Estimates, from a fitted model

# ML-estimated thermal conductivity [W m⁻¹ K⁻¹]; ML-estimated formation enthalpy [eV/at.]; ML-estimated average volume per atom [Å^3]
InSiSe3 | 1.32 -0.59 25.1
Al1.22Sb0.78Se0.15 | 7.5 -0.27 26.0
Dy8CaH4O15 | 1.62 -3.26 12.23
Ag7K9Te8 | 0.89 -0.78 32.1
Au3Co | 42.7 0.10 15.57
MgGd2BaO5 [Pnma] | 1.80 -3.46 14.44
TbPr3Sb5 | 8.2 -1.20 28.9
Zr2Cd3Se7 | 1.01 -1.08 25.6
GeHg4S6 | 0.64 -0.29 23.4
HgCd2Mg2Sr2Se7 | 0.57 -1.28 26.7
HgNaI3 | 0.306 -0.75 39.2
Ca0.57Na0.43Fe2As2 | 2.47 -0.47 17.30
Mn7S8 | 4.37 -0.98 19.10
Cu3Rb4Cl10 | 0.78 -1.50 26.3
MnCs8Se5 | 0.57 -1.27 41.4
W3HfO8 | 6.0 -2.48 11.29
Si2SbO8 [R-3m] | 6.7 -2.27 14.58
SnGaZn2PrO7 | 3.01 -2.35 12.44
Ca2NaTe4Ga | 0.88 -1.21 30.5
TiK2Ge3H2O10 | 1.57 -2.08 13.39
CuCo0.1Sn1.9S4 | 1.28 -0.49 21.0
CuSbSeCl2 | 0.89 -0.62 23.3
Co7Nb2Na2SbO17 | 3.06 -1.85 11.08
BaCo9P5 | 2.69 -0.62 12.81